formula	space group	functional	volume-normalized absorption cross section of a small nanosphere in water (400–700 nm) [μm²/μm³]
cubic V3TbO	Pm-3m	ML-r²SCAN	12.7
hexagonal Sc3Y3MnAs2	P-62m	ML-r²SCAN	18.0
tetragonal Y4Th3Si	P4/mmm	ML-r²SCAN	15.9
CdRu3Al2	Cmmm	ML-r²SCAN	21.1
rhombohedral Co10Te4Se3S6O2	R-3m	ML-r2SCAN+rVV10	16.8
orthorhombic AgMgS2	Amm2	ML-r2SCAN+rVV10	16.7
orthorhombic MgRhP4	Cmmm	ML-r²SCAN	9.2
tetragonal ScCoIr2B	P4/mmm	ML-r²SCAN	9.01
orthorhombic La2Zn2Ag	Cmmm	ML-r²SCAN	25.6
La3Ga2Ge4	C2/m	ML-r²SCAN	15.5
tetragonal Ta5O4Mo	P4/mmm	ML-r²SCAN	14.6
tetragonal CaMgNi4Si4	P4/mmm	ML-r²SCAN	24.6
rhombohedral LaVAsSe	R3m	ML-r2SCAN+rVV10	10.2
tetragonal Ni3Pt7	P4/mmm	ML-r²SCAN	12.5
rhombohedral Sr2YMg9	R-3m	ML-r²SCAN	20.5
hexagonal ZrPo	P63/mmc	ML-r²SCAN	16.8
orthorhombic Ba2ZnSn3	Fmmm	ML-r²SCAN	13.8
rhombohedral Ta6Nb4Ag2Pb3S20	R32	ML-r2SCAN+rVV10	6.39
tetragonal Sr2ScPd4B3	P-4m2	ML-r²SCAN	25.4
Ba2AlPt4Sn3	P-4m2	ML-r²SCAN	28.5
trigonal Sc2Pd3Hg4	P-3c1	ML-r²SCAN	18.1
CaPd4Ge8	I4/mmm	ML-r²SCAN	13.0
tetragonal Ca2HoMn12GaGe2	P4/mbm	ML-r²SCAN	17.3
hexagonal Mg4Ga3	P63/m	ML-r²SCAN	4.94